Estimates, from a fitted model

# ML-estimated band gap energy [eV]; ML-estimated linear thermal expansion coefficient [×10⁻⁶ K⁻¹]
Pr2BeSe4, 1.96 13.1
Co0.2Mg0.8O, 3.84 11.7
P6Te7, 1.09 18.0
Yb0.32Lu0.68VO4, 3.61 4.2
Al0.135Ga0.365Yb0.1In0.4Sb, 0.42 8.0
Al0.15Gd0.85N, 1.73 9.4
RbAg, 1.94 41.7
Au1.85Zn0.594Mg0.066Cd0.44SnS4.1, 1.58 8.2
La2.93Ba0.07OsO7, 1.29 9.0
Sc3AsO7, 5.36 6.1
BaCr2C2O6F2, 3.14 14.4
Ti0.5Si0.92Ge0.08Pb1.75Se4, 1.13 13.9
Cd7H12Cl2, 3.30 25.7
Co2Ta4O11, 3.13 6.1
CdBi0.06In0.94Br3, 2.75 26.0
Bi0.02Ti0.98O2, 3.17 7.0